Surrogate-model predictions

At the surrogate r2SCAN+rVV10 level, YbSi2 (11-20) deposited on Zr5Al3C (0001) shows a work of separation of 2.85 J m⁻².